Machine-learning estimates, not calculations

ML-predicted HSE06 gives a nearest-neighbor pair of cobalt in place of one silicon atom and carbon in place of one silicon atom in 4H-SiC (space group P63mc) (remark: shallow levels aren't counted) a location of ε(-1/-2) above the valence band edge of 2.01 eV. ML-DFT-HSE06 predicts that an arsenic-for-aluminum substitution paired with interstitial vanadium in AlN (remark: shallow levels aren't counted) has a (+/2+) charge transition level above the VBM of 2.44 eV. surrogate HSE06 gives the Mo_Hf-O_i pair in m-HfO2 (remark: shallow levels aren't counted) a ε(-1/-2) referenced to the valence band edge of 3.92 eV. estimated HSE06 gives the 1NN complex of a single S atom replacing O with substitutional C on the O site in α-Al2O3 (remark: shallow levels aren't counted) a thermodynamic charge transition level (+3/+2) from the valence band of 1.93 eV.